# Neural-network predictions for possibly hypothetical materials (not simulated directly)

When RuAl(110)/CaO(001) (rock salt structure) is calculated with ML-r²SCAN+rVV10 with HSE06 band edges, the electron injection barrier is 2.47 eV. When Cd(0001)/NaTaO₃(001) (orthorhombic perovskite structure) is calculated with ML-r²SCAN+rVV10 with HSE06 band edges, the electron injection barrier is 0.11 eV. We ran ML-r²SCAN+rVV10 with HSE06 band edges on Pb(111)/C(110) (diamond structure) and found that its electron injection barrier is 4.11 eV. We ran ML-r²SCAN+rVV10 with HSE06 band edges on Cu(001) on KTaO3(110) (cubic perovskite structure) and found that its electron injection barrier is -0.38 eV.